Output of a DFT surrogate for known or invented materials (not calculations).

| crystal | symmetry | system | theory | remark | result |
|---|---|---|---|---|---|
| amorphous germanium-silicon-tellurium-sulfur (47 at.% Ge, 6 at.% Si, 13 at.% Te and 34 at.% S) | - | - | ML-r2SCAN+D3 | a learned potential made the glass | estimated gap without tail states 1.38 eV |
| ordered Ga$_{0.25}$Al$_{0.75}$As | P$\bar{4}$3m, no. 215 | Sc incorporated on the Ga sublattice, optimal growth conditions for forming the defect | ML-r2SCAN with HSE06 band edges | further charges may be stable | formation energy with Fermi level in mid gap 1.49 eV |
| a-Zr$_{17}$Ge$_{12.9}$Al$_{4.1}$O$_{66}$ | - | - | ML-r²SCAN | a learned potential made the glass | static dielectric constant 14.5 |
| Y9CrO20 | P-1 | - | ML-r2SCAN+U+rVV10 | - | estimated band gap 0.79 eV |
| a-Sc$_{29.1}$Si$_{11.9}$O$_{41.9}$N$_{17.1}$ | - | - | ML-r²SCAN | a learned potential made the glass | estimated gap with tail states 3.10 eV |
| Mn$_4$Ge$_{28}$Se$_{31}$O | Imm2, no. 44 | - | ML-PBEsol | - | shear modulus 20.9 GPa |
| ZrVSi on CdS(000-1) | - | - | ML-r²SCAN | - | interface energy -0.85 J/m² |
| CsAlSbH | R3m | (11-20) surface | ML-r²SCAN | - | ionization energy 3.93 eV |
| Fe(110) coating on C49-type TiSi$_2$(111) | - | - | ML-r2SCAN+rVV10 | this method failed a lab check | work of separation 3.77 J/m² |
| Sc$_3$Pd$_6$Ge$_2$(1 0 0) surface | Im$\bar{3}$m, no. 229 | - | ML-RPBE | - | adsorption energy of H by RPBE -0.55 eV |
| Zr$_3$InC$_4$ | Pm$\bar{3}$m, no. 221 | - | ML-r2SCAN, quasi-harmonic to first order | - | mean linear thermal expansion at 300 K by r2SCAN 7.7 10⁻⁶/K |
| film of crystalline W$_3$AlN$_4$ on a-SiO$_2$ | - | - | ML-r²SCAN | a learned potential made the glass | unrelaxed work of separation 1.06 J/m² |